Note: every value here is a machine-learned estimate of the named method's result; none was calculated or measured. Some random noise has been added.

[ML-HSE06] The complex binding energy (neutral defects, energy released on pairing) for a $\mathrm{Y_{Ge}}$-$\mathrm{C_{O}}$ pair in rutile GeO$_2$ (P4$_2$/mnm) is 0.7 eV.
Property: binding energy (neutral pair relative to its separate neutral parts, positive if bound); system: the Y_Mo substitutional defect as a nearest neighbour of one lithium atom adsorbed on the sheet in MoS2 monolayer; ML-HSE06 value: 2.1 eV.
As for the Hf-vacancy pair (HfGa–VGa) in wurtzite GaN, the complex binding energy (energy released on pairing) for neutral defects with ML-HSE06 comes out at 2.8 eV.
We report the ML-HSE06 binding energy (neutral pair relative to its separate neutral parts, positive if bound) for the nearest-neighbour pair of chlorine occupying one S site and the silicon-on-S substitution in MoS2 monolayer as 1.61 eV.
As for a complex of an interstitial Cl atom and an interstitial Na atom (Cl<sub>i</sub>–Na<sub>i</sub>) in zircon (ZrSiO<sub>4</sub>), the binding energy (energy released on pairing) for neutral pair from neutral constituents with ML-HSE06 comes out at about 4.0 eV.
System: a defect pair of substitutional Bi on the In site and substitutional Br on the As site in CuAu-I ordered InGaAs2 (ordered alloy structure); functional: ML-HSE06; binding energy E$_b$ (neutral defects, positive means attraction): 0.9 eV.
In the case of N_i-Zn_i in cadmium(II) telluride (CdTe), the binding energy (positive if they attract) (between neutral defects) from ML-HSE06 is about 2.3 eV.
The value we adopt for the ML-HSE06 binding energy (positive if they attract) (between neutral defects) of a vacancy–bismuth defect pair (VGa–BiGa) in InGaZnO4 (IGZO) (P2/m, ordered alloy) is 3.80 eV.
In the case of a pair made of Zn replacing Ca and an interstitial Al atom in calcium fluoride (No. 225), the binding energy E_b for neutral pair from neutral constituents (energy released on pairing) from ML-HSE06 is about 2.7 eV.
The ML-HSE06 value of the binding energy (positive if they attract) (between neutral defects) for interstitial Ta next to interstitial vanadium in HfO2 (Pca21) is 0.1 eV.
The short answer is that the ML-HSE06 neutral complex binding energy for the silicon-on-Mo substitution paired with one lithium atom adsorbed on the sheet at nearest-neighbour distance in MoTe2 monolayer is 1.8 eV.
